A machine-learned model estimated all of the following values to approximate the stated functional; they are not calculations or measurements. Some random noise has been added.

The predicted binding energy (positive if they attract) (between neutral defects) for the complex formed by silicon-site barium and the nitrogen interstitial in zincblende Si0.5Ge0.5 (F-43m, an ordered alloy), using ML-estimated HSE06, is 1.7 eV.
Modelling a Cu–Mn defect pair (Cu_i–Mn_i) in zircon-type HfSiO4 with ML-estimated HSE06, one finds that the E_bind (isolated defects minus complex) for neutral pair from neutral constituents is about 0.2 eV.
Applied to Mo-ended cubic perovskite-type SrMoO₃(001) covered first with 8.2e14 atoms/cm² of carbon and then with Bi(0001) (remark: this method has passed no lab check, and failed one on pairs that react), ML-estimated r2SCAN+rVV10 gives the relaxed adhesion energy (work per area to split the interface, minimized over which surface keeps the impurity) as about 0.7 J m-2.
With exchange and correlation described by ML-estimated HSE06, the binding energy (neutral pair from neutral constituents, energy released on pairing) for the Ca_Mg–Fe_i complex in MgO (Fm-3m) is 1.24 eV.
Next is the complex formed when one nickel atom in an interstitial position joins the vacancy-centred Mg2V cluster in silicon (Si), where ML-estimated HSE06 puts the interstitial binding energy (relative to the existing neutral cluster and a distant neutral interstitial, positive if bound) at about 1.52 eV.
Going by ML-estimated HSE06, the binding energy (positive if they attract) (between neutral defects) for a Hf_i-Bi_In pair in indium phosphide (InP) should be about 0.91 eV.
